Estimates for ideal, clean interfaces

surrogate r2SCAN+rVV10 predicts that La(111) bonded to LaB6(111) (remark: this method has passed no lab check, and failed one on pairs that react) has a W_sep of 1.92 J m⁻².
surrogate r2SCAN+rVV10 gives a MgCu2(111)/Tb(10-11) stack a W_sep of 2.92 J m⁻².